Estimates, from a fitted model

Columns: ML-estimated band gap [eV]; ML-estimated Debye characteristic temperature [kelvin]
Ca₂MgP₂: 2.1, 410
ordered TlSe₀.₅S₁.₅: 1.7, 150
Sr₄Zn₀.₇₅Ca₀.₂₅S₅: 3.5, 300
BaGdCu₀.₉Tl₀.₁Te₃: 1.3, 180
O₁₀Pr₂SrZr₃: 4.9, 500
Pr₁.₀₈Bi₀.₉₂Sn₂O₆.₉₄: 3.2, 430
Mo₀.₀₄Ti₀.₉₆S₂: 0.70, 330
CsLa2CuO4: 3.1, 280